Surrogate-model predictions

## Fm-3m Co2MnSi(111) on Fm-3m Co2MnGa(111)
ML-estimated r2SCAN+rVV10 results
ideal work of separation: 6.06 J m⁻²

## monoclinic Nb$_2$Se(001) on a hexagonal Ti(10$\bar{1}$1) substrate
ML-estimated r2SCAN+rVV10 results
ideal work of separation: 2.58 J m⁻²

## hexagonal Hf$_5$Ge$_3$(10$\bar{1}$0) on a tetragonal Cr$_5$B$_3$(101) substrate
ML-estimated r2SCAN+rVV10 results
ideal work of separation: 4.7 J m⁻²

## D022 NbGa$_3$(112) on a bcc Nb(110) substrate
ML-estimated r2SCAN+rVV10 results
ideal work of separation: 3.81 J m⁻²

## rhombohedral BaSiF$_6$(11$\bar{2}$0) on a tetragonal CuAlS$_2$(101) substrate
ML-estimated r2SCAN+rVV10 results
ideal work of separation: 0.42 J m⁻²

## trigonal TiSe$_2$(0001) on a rhombohedral RbHoO$_2$(0001) substrate
ML-estimated r2SCAN+rVV10 results
remark: this method failed a lab check: work of separation
ideal work of separation: 0.41 J m⁻²

## I4/m Hf5Te4(110) on Pm-3m HoTl(100)
ML-estimated r2SCAN+rVV10 results
ideal work of separation: 1.78 J m⁻²

## cubic LaNi$_2$(100) on an orthorhombic SrGd$_2$O$_4$(001) substrate
ML-estimated r2SCAN+rVV10 results
remark: this method failed a lab check: work of separation
ideal work of separation: 1.36 J m⁻²

## Pm-3m HoTl(100) on P-6m2 TaN(10-11)
ML-estimated r2SCAN+rVV10 results
ideal work of separation: 3.57 J m⁻²

## cubic SiGe(110) on a cubic KZnF$_3$(110) substrate
ML-estimated r2SCAN+rVV10 results
ideal work of separation: 1.42 J m⁻²

## Sr(111) on top of NiSi(111)
ML-estimated r2SCAN+rVV10 results
remark: this method has passed no lab check, and failed one on pairs that react
ideal work of separation: 2 J m⁻²

## P63/mmc Tc(0001) on F-43m ZnTe(111)B
ML-estimated r2SCAN+rVV10 results
remark: this method failed a lab check: work of separation
ideal work of separation: 2.05 J m⁻²